1. Sb (0001)/LiYF4 (101) interface: ML-r²SCAN+rVV10 with HSE06 band edges electron injection barrier 4.47 eV
2. La (111)/YF3 (010) interface: ML-r²SCAN+rVV10 with HSE06 band edges electron injection barrier 2.51 eV
3. Pd(111) on NaCl(110) (rock salt structure): ML-r²SCAN+rVV10 with HSE06 band edges electron injection barrier 3.08 eV
4. Tl (0001)/HfSiO4 (100) interface: ML-r²SCAN+rVV10 with HSE06 band edges electron injection barrier 2.10 eV
5. Co (0001)/tetragonal zirconia-type HfO2 (001) interface: ML-r²SCAN+rVV10 with HSE06 band edges electron injection barrier 1.94 eV
6. Au(001) on La2SiO5(100) (X1 oxyorthosilicate structure): ML-r²SCAN+rVV10 with HSE06 band edges electron injection barrier 3.62 eV
7. Pt3Sn(111) on NaTaO3(001) (orthorhombic perovskite structure): ML-r²SCAN+rVV10 with HSE06 band edges electron injection barrier 0.65 eV
8. CuPd(110) on Li3PO4(010) (lithiophosphate structure): ML-r²SCAN+rVV10 with HSE06 band edges electron injection barrier 4.63 eV
9. Ir (111)/NaTaO3 (120) interface: ML-r²SCAN+rVV10 with HSE06 band edges electron injection barrier 0.86 eV
10. Ag (111)/LiF (001) interface: ML-r²SCAN+rVV10 with HSE06 band edges electron injection barrier 6.25 eV
11. Au (001)/Nb2O5 (100) interface: ML-r²SCAN+rVV10 with HSE06 band edges electron injection barrier 0.42 eV
12. CuZn (110)/LiNbO3 (11−20) interface: ML-r²SCAN+rVV10 with HSE06 band edges electron injection barrier 0.75 eV
13. Co (0001)/BaF2 (111) interface: ML-r²SCAN+rVV10 with HSE06 band edges electron injection barrier 3.29 eV
14. Rh (001)/BiOCl (001) interface: ML-r²SCAN+rVV10 with HSE06 band edges electron injection barrier 0.06 eV
15. Fe (110)/MgO (110) interface: ML-r²SCAN+rVV10 with HSE06 band edges electron injection barrier 2.78 eV
16. Ga (010)/Li2O (111) interface: ML-r²SCAN+rVV10 with HSE06 band edges electron injection barrier 5.30 eV